These calculated values have been blurred a little, so none is exact.

Turning to Au migration by the vacancy mechanism in Ni (Fm-3m, fcc, on Ni's site, paired with a vacancy of Ni), the approximate r2SCAN highest transition-state energy among solute hops amounts to about 1.0 eV.
The predicted highest transition-state energy among solute hops for gold-vacancy-assisted migration of gold-site germanium in fcc Au (Fm-3m), using approximate r2SCAN, is 0.74 eV.
As for Zr migration by the vacancy mechanism in Sc2O3 (Ia-3, bixbyite, on Sc's site, paired with a vacancy of Sc, charge -2), the highest transition-state energy among solute hops with approximate r2SCAN comes out at about 3.1 eV.
The short answer is that the approximate r2SCAN highest transition-state energy among solute hops for copper-vacancy-assisted migration of copper-site vanadium in fcc Cu (Fm-3m) is about 0.6 eV.
Note on silicon-vacancy-assisted migration of silicon-site oxygen in diamond-cubic Si (Fd-3m, neutral charge state, unpaired electrons: 2) (remark: If the spin changes on the way, to 0 unpaired electrons, the barrier in r2SCAN could be as low as 1.97 eV; If the spin changes on the way, to 0 unpaired electrons, the barrier in HSE06 could be as low as 2.16 eV; In r2SCAN, in the smaller cell, this record's own spin lies at only 1.89 eV at the highest saddle of the path with 0 unpaired electrons): highest transition-state energy among solute hops with approximate HSE06 is about 1.77 eV.
Approximate HSE06 | oxygen-vacancy-assisted migration of oxygen-site carbon in monoclinic ZrO2 (P21/c, neutral charge state) | highest transition-state energy among solute hops | about 2.72 eV
In this work, the highest transition-state energy among solute hops for silicon-vacancy-assisted migration of silicon-site bismuth in 4H-SiC (P63mc, 1+ charge state, unpaired electrons: 2) at the approximate r2SCAN level is about 5.37 eV.
Approximate r2SCAN highest transition-state energy among solute hops for cobalt-vacancy-assisted migration of cobalt-site rhenium in hcp Co (P63/mmc): 0.39 eV.
